Importantly, the ML-estimated elastic constant c12 of Si0.5Mn2.5 is 140 gigapascals.